1. TmRbSe2 (P212121), Zr on Tm's site: ML-hybrid DFT (HSE06) (remark: further charges may be stable; 4f levels left out) (0/1-) defect level above the top of the valence band 2.71 eV